Machine-learning estimates, not calculations

Compound  Method  Remark  W_sep [J/m²]
PdSi(111) on a MgPd(110) substrate  ML-r²SCAN+rVV10  -  2.6
Pm-3n Nb3Ge(100) on R-3m RbSmSe2(0001)  ML-r²SCAN+rVV10  this method failed a lab check: work of separation  0.43
I41/a CaZnF4(112) on P-3m1 Ho2O2Se(0001)  ML-r²SCAN+rVV10  -  1.38
TmIn3(111) on a PdHg(110) substrate  ML-r²SCAN+rVV10  -  1.98
HfRu(111) on an IrO2(100) substrate  ML-r²SCAN+rVV10  -  4.33
TiH2(112) on a cubic TaN(100) substrate  ML-r²SCAN+rVV10  -  2.52
CaSO4(001) on a LiO(0001) substrate  ML-r²SCAN+rVV10  -  0.47
Y2C3(100) on a Nb(110) substrate  ML-r²SCAN+rVV10  -  2.84
LaRh(111) on a CsF(100) substrate  ML-r²SCAN+rVV10  this method failed a lab check: work of separation  0.58
Nb5B6(010) on a Hf2Si(001) substrate  ML-r²SCAN+rVV10  -  4.98
Fe2B(211) on an YGa2(10-11) substrate  ML-r²SCAN+rVV10  -  2.85
P4/nmm LaSF(101) on Pm-3m SrTiO3(100)  ML-r²SCAN+rVV10  -  0.98
LaPb3(111) on a PbI2(0001) substrate  ML-r²SCAN+rVV10  this method failed a lab check: work of separation  0.27
Pm-3m Ti3InN(100) on P213 CoSi(100)  ML-r²SCAN+rVV10  -  4.05
Cu(110) on a TaAs(001) substrate  ML-r²SCAN+rVV10  -  3.94
Fe3Al(110) on a Ge(100) substrate  ML-r²SCAN+rVV10  this method failed a lab check: work of separation  2.65
Zn3Mo2O9(001) on an Ag2BaSnS4(010) substrate  ML-r²SCAN+rVV10  -  1.02
YB4(100) on a Ni3Sn4(100) substrate  ML-r²SCAN+rVV10  -  2.61
P6/mmm NbAu2(11-20) on Fm-3m MnSe(100)  ML-r²SCAN+rVV10  this method failed a lab check: work of separation  1.73
Pm-3m MgPd(100) on Fm-3m YN(100)  ML-r²SCAN+rVV10  this method failed a lab check: work of separation  1.71
TiW(111) [bcc (111)] on a Cr3Si(100) substrate  ML-r²SCAN+rVV10  -  4.55
Ti5Te4(100) on a ScB2(10-11) substrate  ML-r²SCAN+rVV10  -  0.98
Pb(100) on a Cs(100) substrate  ML-r²SCAN+rVV10  -  0.53
TmTl(110) on a Mo(110) substrate  ML-r²SCAN+rVV10  -  3.12
Fm-3m LiI(100) on Pa-3 PtP2(100)  ML-r²SCAN+rVV10  -  0.58
PdGe(101) on a Pt2Ge3(001) substrate  ML-r²SCAN+rVV10  -  2.27
Pd20Te7(01-12) on an Ag(100) substrate  ML-r²SCAN+rVV10  -  2.07
Pm(0001) on a SrCaGe(001) substrate  ML-r²SCAN+rVV10  this method failed a lab check: work of separation  1.4
AgMg(110)/orthorhombic perovskite-type LaScO3(001) interface  ML-r²SCAN+rVV10  this method failed a lab check: a work of adhesion's change between two substrates  1.33
Ho2O2Se(0001) on a BP(111)B substrate  ML-r²SCAN+rVV10  -  1.24
P63/mmc Ru2B3(10-11) on P63/mmc WSe2(0001)  ML-r²SCAN+rVV10  this method failed a lab check: work of separation  0.95
Al(001)/zircon-type YVO4(110) interface  ML-r²SCAN+rVV10  this method failed a lab check: a work of adhesion's change between two substrates  0.91